# Machine-learning estimates (not calculations)

SrTi4O9 (strontium titanium oxide) (space group Pmmn), V_{Ti} center / ML-HSE06 (remark: further charges may be stable) / (0/1−) defect level above the top of the valence band: 1.9 eV
Ba6Al2Se9 (space group I4/m), Se on Al's site / ML-HSE06 (remark: further charges may be stable) / (0/1−) defect level above the top of the valence band: 1.2 eV